| crystal | space group | case | functional | remark | result |
|---|---|---|---|---|---|
| rhombohedral ordered GaAs0.5P0.5 | R3m | As-site Mo (Mo_As), under the most favorable growth conditions for the defect | ML-r2SCAN with HSE06 band edges | further charges may be stable | formation energy with the Fermi level at midgap 2.8 eV |
| GaAlSi2Se2 | P-3m1 | interstitial H | an ML model of the study of a defect (r2SCAN, against HSE06's band edges) | further charges may be stable | ΔE_f of the defect at midgap under optimal growth conditions for its formation 1.4 eV |
| monoclinic BiInS3 | P21/m | Bi-site Ta (Ta_Bi) | an ML model of the study of a defect (r2SCAN+rVV10, against HSE06's band edges) | further charges may be stable | ΔE_f of the defect at midgap under optimal growth conditions for its formation 0.3 eV |
| Ga4Sb3As | P-43m | Cr on Ga's site, in the growth that favours it most | ML-r2SCAN+rVV10 with HSE06 band edges | further charges may be stable | formation energy with the Fermi level at midgap 1.5 eV |
| diamond (carbon) | - | substitutional Ga (Ga_C) | an ML model of the study of a defect (r2SCAN, against HSE06's band edges) | further charges may be stable | ΔE_f of the defect at midgap under optimal growth conditions for its formation 7.1 eV |
| orthorhombic PbO (plumbous oxide) | Pbcm | O-site F (F_O) | an ML model of the study of a defect (r2SCAN+rVV10, against HSE06's band edges) | further charges may be stable | ΔE_f of the defect at midgap under optimal growth conditions for its formation -0.3 eV |
| BaCaSn2Te2O12 | P21/c | Pd on Ca's site | an ML model of the study of a defect (r2SCAN, against HSE06's band edges, with one trapped carrier's self-interaction removed) | further charges may be stable | ΔE_f of the defect at midgap under optimal growth conditions for its formation 1.1 eV |
| monoclinic BaIn2O4 | P21/m | In-site Mg (Mg_In), under the most favorable growth conditions for the defect | ML-r2SCAN with HSE06 band edges | further charges may be stable | formation energy with the Fermi level at midgap 0.5 eV |
| tetragonal Li6Cd3Si2GeSe12 | I-4m2 | Li vacancy (V_Li), under the most favorable growth conditions for the defect | ML-r2SCAN with HSE06 band edges | further charges may be stable | formation energy with the Fermi level at midgap 0.4 eV |
| trigonal Pd3P2S8 (palladium thiophosphate) | P-3m1 | Pd-site vanadium, under the most favorable growth conditions for the defect | ML-r2SCAN+rVV10 with HSE06 band edges | further charges may be stable | formation energy with the Fermi level at midgap 1.4 eV |
| monoclinic YBiAl2O6 | P21/m | interstitial K (K_i) | an ML model of the study of a defect (r2SCAN, against HSE06's band edges) | further charges may be stable | ΔE_f of the defect at midgap under optimal growth conditions for its formation 8.7 eV |
| orthorhombic BaNd2S4 | Pnma | Nd vacancy (V_Nd), under the most favorable growth conditions for the defect | ML-r2SCAN+rVV10 with HSE06 band edges | further charges may be stable | formation energy with the Fermi level at midgap 2.3 eV |